C₁₈H₁₄OS₂ [P1̄] by ML-HSE06 hybrid DFT -> optical dielectric constant 3.31